Machine-learning estimates, not calculations

cubic PbTiO3 (100) with a tetragonal AlGaAs2 (001) [zincblende (100)] overlayer
functional: ML-predicted r2SCAN+rVV10
interfacial work of separation: 1.29 J/m²

In(101) on IrSi(011) (MnP structure)
functional: ML-predicted r2SCAN+rVV10
remark: this method has passed no lab check, and failed one on pairs that react
interfacial work of separation: 1.87 J/m²

P63/mcm Zr5Si3(10-10) on Fd-3m LaPt2(100)
functional: ML-predicted r2SCAN+rVV10
interfacial work of separation: 3.23 J/m²

cubic MgPd (110) with a cubic Nb (100) overlayer
functional: ML-predicted r2SCAN+rVV10
interfacial work of separation: 2.94 J/m²

Fm-3m Cu(110) on Fm-3m Cs2ZrCl6(100)
functional: ML-predicted r2SCAN+rVV10
remark: this method failed a lab check: work of separation
interfacial work of separation: 0.27 J/m²

Cmcm ZrSi(001) on P-3m1 HfTe2(0001)
functional: ML-predicted r2SCAN+rVV10
interfacial work of separation: 0.93 J/m²

Fm-3m ThGe(100) on Pm-3m CsPbF3(100)
functional: ML-predicted r2SCAN+rVV10
remark: this method failed a lab check: work of separation
interfacial work of separation: 1.03 J/m²

cubic AlAs (100) with a tetragonal Cr5B3 (001) overlayer
functional: ML-predicted r2SCAN+rVV10
remark: this method failed a lab check: work of separation
interfacial work of separation: 4.08 J/m²